4H-SiC–Sc0.5Sr0.5O1.07N0.12 interface
functional: ML-r²SCAN with hybrid band edges
remark: a learned potential made the glass; this method failed a lab check
electron barrier: 0.15 eV

InGaAs2–Sc0.9Zn0.1O1.45 interface
functional: ML-r²SCAN with hybrid band edges
remark: a learned potential made the glass; this method failed a lab check
electron barrier: 2.71 eV

WSe2 monolayer–Zr0.8Nb0.2O2.1 interface
functional: ML-r²SCAN with hybrid band edges
remark: a learned potential made the glass; this method failed a lab check
electron barrier: 0.50 eV

amorphous In2O3 on Ge
functional: ML-r²SCAN with hybrid band edges
remark: a learned potential made the glass; this method failed a lab check
electron barrier: -0.86 eV

GaN–Pr0.9Ho0.1O1.5 interface
functional: ML-r²SCAN with hybrid band edges
remark: a learned potential made the glass; this method failed a lab check; 4f levels left out
electron barrier: 1.38 eV

4H-SiC–Al0.8Ta0.2O1.46N0.16 interface
functional: ML-r²SCAN with hybrid band edges
remark: a learned potential made the glass; this method failed a lab check
electron barrier: 0.73 eV

amorphous Si0.9Mg0.1O1.9 on monolayer WSe2
functional: ML-r²SCAN with hybrid band edges
remark: a learned potential made the glass; this method failed a lab check
electron barrier: 2.14 eV

Si3Ge–Si0.3Ti0.7O2 interface
functional: ML-r²SCAN with hybrid band edges
remark: a learned potential made the glass; this method failed a lab check
electron barrier: 0.75 eV

Si–Y0.9Ta0.1O1.42N0.35 interface
functional: ML-r²SCAN with hybrid band edges
remark: a learned potential made the glass; this method failed a lab check
electron barrier: 1.39 eV

WSe2 monolayer–Ta0.9Er0.1O2.4 interface
functional: ML-r²SCAN with hybrid band edges
remark: a learned potential made the glass; this method failed a lab check; 4f levels left out
electron barrier: 0.38 eV

GaN–Hf0.8Y0.2O1.9 interface
functional: ML-r²SCAN with hybrid band edges
remark: a learned potential made the glass; this method failed a lab check
electron barrier: 1.81 eV

4H-SiC–Sn0.9Y0.1O1.95 interface
functional: ML-r²SCAN with hybrid band edges
remark: a learned potential made the glass; this method failed a lab check
electron barrier: -1.85 eV

GaSb–Lu2O3 interface
functional: ML-r²SCAN with hybrid band edges
remark: a learned potential made the glass; this method failed a lab check
electron barrier: 2.12 eV

Si–Ni0.9La0.1O0.64N0.27 interface
functional: ML-r²SCAN with hybrid band edges
remark: a learned potential made the glass; this method failed a lab check
electron barrier: 0.81 eV

4H-SiC–La0.6Al0.4O1.29N0.14 interface
functional: ML-r²SCAN with hybrid band edges
remark: a learned potential made the glass; this method failed a lab check
electron barrier: 0.57 eV

InGaP2–Hf0.9Y0.1O1.95 interface
functional: ML-r²SCAN with hybrid band edges
remark: a learned potential made the glass; this method failed a lab check
electron barrier: 2.01 eV